Estimates from a network trained on simulations for real and hypothetical materials (not simulated directly).

## AgTa0.75Nb0.25O3/YAlO3 on PrScO3(001)
an ML model of a dielectric-dependent hybrid+SOC results
remark: this method failed a lab check
barrier height for electrons going from AgTa0.75Nb0.25O3 to YAlO3: 2.94 eV

## Ca0.5Pb0.5Zr0.5Sn0.5O3/SrZr0.75Hf0.25O3 on Ca0.5Pb0.5HfO3(001)
an ML model of a dielectric-dependent hybrid+SOC results
remark: this method failed a lab check
barrier height for electrons going from Ca0.5Pb0.5Zr0.5Sn0.5O3 to SrZr0.75Hf0.25O3: 0.25 eV

## BaSnO3/CaZrO3 on K0.5Ag0.5SbO3(001)
an ML model of a dielectric-dependent hybrid+SOC results
remark: this method failed a lab check
barrier height for electrons going from BaSnO3 to CaZrO3: 2.76 eV

## β-Al0.25In0.5Ga1.25O3/β-AlIn0.25Ga0.75O3 on β-Al0.5Ga1.5O3(001)
an ML model of a dielectric-dependent hybrid+SOC results
remark: this method failed a lab check
barrier height for electrons going from β-Al0.25In0.5Ga1.25O3 to β-AlIn0.25Ga0.75O3: 0.78 eV

## junction between KTaO3 and AgSbO3 on SrHfO3(001)
an ML model of a dielectric-dependent hybrid+SOC results
remark: this method failed a lab check
barrier height for electrons going from KTaO3 to AgSbO3: -1.99 eV

## junction between SrSnO3 and BiAl0.25Y0.75O3 on SrZrO3(001)
an ML model of a dielectric-dependent hybrid+SOC results
remark: this method failed a lab check
barrier height for electrons going from SrSnO3 to BiAl0.25Y0.75O3: 1.02 eV

## Sr0.5Pb0.5TiO3/LaScO3 on PbSn0.5Ti0.5O3(001)
an ML model of a dielectric-dependent hybrid+SOC results
remark: this method failed a lab check
barrier height for electrons going from Sr0.5Pb0.5TiO3 to LaScO3: 2.62 eV

## junction between β-AlIn0.5Ga0.5O3 and β-AlGaO3 on β-Al0.5Ga1.5O3(010)
an ML model of a dielectric-dependent hybrid+SOC results
remark: this method failed a lab check
barrier height for electrons going from β-AlIn0.5Ga0.5O3 to β-AlGaO3: 1.16 eV

## junction between SrZr0.25Ti0.75O3 and AgNbO3 on SrTiO3(001)
an ML model of a dielectric-dependent hybrid+SOC results
remark: this method failed a lab check
barrier height for electrons going from SrZr0.25Ti0.75O3 to AgNbO3: -0.67 eV

## Ba0.5Pb0.5Hf0.25Sn0.75O3/Sr0.5Pb0.5ZrO3 on LaScO3(001)
an ML model of a dielectric-dependent hybrid+SOC results
remark: this method failed a lab check
barrier height for electrons going from Ba0.5Pb0.5Hf0.25Sn0.75O3 to Sr0.5Pb0.5ZrO3: 0.76 eV

## Sr0.5Ca0.5Hf0.25Sn0.75O3/KTaO3 on KTaO3(001)
an ML model of a dielectric-dependent hybrid+SOC results
remark: this method failed a lab check
barrier height for electrons going from Sr0.5Ca0.5Hf0.25Sn0.75O3 to KTaO3: -1.29 eV

## junction between β-Al1.25In0.25Ga0.5O3 and β-AlIn0.25Ga0.75O3 on β-Al0.75Ga1.25O3(−201)
an ML model of a dielectric-dependent hybrid+SOC results
remark: this method failed a lab check
barrier height for electrons going from β-Al1.25In0.25Ga0.5O3 to β-AlIn0.25Ga0.75O3: -0.14 eV

## junction between BaZrO3 and Ba0.5Pb0.5Zr0.5Sn0.5O3 on LaInO3(001)
an ML model of a dielectric-dependent hybrid+SOC results
remark: this method failed a lab check
barrier height for electrons going from BaZrO3 to Ba0.5Pb0.5Zr0.5Sn0.5O3: -0.16 eV

## junction between β-Al1.25Ga0.75O3 and β-Al1.5In0.5O3 on β-Al1.25In0.5Ga0.25O3(001)
an ML model of a dielectric-dependent hybrid+SOC results
remark: this method failed a lab check
barrier height for electrons going from β-Al1.25Ga0.75O3 to β-Al1.5In0.5O3: -0.25 eV

## junction between La0.5Y0.5GaO3 and AgNbO3 on NaNbO3(001)
an ML model of a dielectric-dependent hybrid+SOC results
remark: this method failed a lab check
barrier height for electrons going from La0.5Y0.5GaO3 to AgNbO3: -2.83 eV

## PbHf0.75Sn0.25O3/LaScO3 on SrZrO3(001)
an ML model of a dielectric-dependent hybrid+SOC results
remark: this method failed a lab check
barrier height for electrons going from PbHf0.75Sn0.25O3 to LaScO3: 2.03 eV